# Approximate values from a learned model (not simulated directly)

Q: What does ML-r2SCAN with HSE06 band edges give for a native nitrogen interstitial (N_i) in InN (Fm-3m) (under the most favorable growth conditions for the defect) (remark: further charges may be stable)?
A: The E_form at the VBM (q = +2) is 2.51 eV.

Q: What does ML-r2SCAN with HSE06 band edges give for a zirconium-site vacancy (V_Zr) in Cu2ZrTiO6 (Fm-3m) (under the most favorable growth conditions for the defect) (remark: further charges may be stable)?
A: The E_form at the VBM (q = +2) is 3.98 eV.

Task: estimate the ML-r2SCAN with HSE06 band edges result for a sulfur-for-fluorine substitution (S_F) in Ca5(BO3)3F (Pnma) (under the most favorable growth conditions for the defect) (remark: further charges may be stable).
Answer: E_form at the VBM (q = +2) -0.07 eV

Q: What does ML-r2SCAN with HSE06 band edges give for a native strontium interstitial (Sr_i) in SrGe2O5 (Cmce) (under the most favorable growth conditions for the defect) (remark: further charges may be stable)?
A: The E_form at the VBM (q = +2) is 1.75 eV.

Task: estimate the ML-r2SCAN with HSE06 band edges result for Ni on Mn's site in Mn2Cu2As3P (C2) (in the growth that favours it most) (remark: further charges may be stable).
Answer: E_form at the VBM (q = +2) 0.80 eV

Task: estimate the ML-r2SCAN with HSE06 band edges result for a native oxygen interstitial (O_i) in zircon-type LaPO4 (under the most favorable growth conditions for the defect) (remark: further charges may be stable).
Answer: E_form at the VBM (q = +2) 1.89 eV

Task: estimate the ML-r2SCAN with HSE06 band edges result for a bismuth-for-oxygen substitution (Bi_O) in Cs5YMo4O16 (C2/c) (under the most favorable growth conditions for the defect) (remark: further charges may be stable).
Answer: E_form at the VBM (q = +2) -2.72 eV

Task: estimate the ML-r2SCAN with HSE06 band edges result for an antimony-for-fluorine substitution (Sb_F) in SrZn(BO3)F (P-6) (under the most favorable growth conditions for the defect) (remark: further charges may be stable).
Answer: E_form at the VBM (q = +2) -1.08 eV